Estimated by a model fitted to DFT

Y2O3 [Ia-3], interstitial P atom, q = -1, bixbyite / ML-HSE06 / migration energy 1.5 eV